These calculated values have been blurred a little, so none is exact

[approximate HSE06] ZrSiO4 (space group I41/amd), vacancy of O next to interstitial H (remark: the atom fills the vacancy): E_bind for EF at midgap (positive if bound) = 1.74 eV
[approximate HSE06] β-Si3N4 (space group P63/m), Mg on Si's site next to interstitial O (remark: Mg_Si–O_i(0) can rearrange into a lower defect; Mg_Si–O_i can rearrange into a lower defect): charge-state transition level (1-/0) referenced to the VBM = 0.57 eV